Surrogate-model predictions

Task: estimate the estimated r²SCAN+rVV10 result for a Ba2OTe(001)/rhombohedral GeTe(11-20) stack.
Answer: interfacial work of separation 0.38 J/m^2

Task: estimate the estimated r²SCAN+rVV10 result for a Pt2Te3(0001)/CaCrO4(100) stack (remark: this method failed a lab check: work of separation).
Answer: interfacial work of separation 0.32 J/m^2

Task: estimate the estimated r²SCAN+rVV10 result for an YCo5(11-21)/Ni2In3(01-11) stack.
Answer: interfacial work of separation 2.8 J/m^2

Task: estimate the estimated r²SCAN+rVV10 result for a Ni3C(10-14)/W2C(010) stack.
Answer: interfacial work of separation 5.25 J/m^2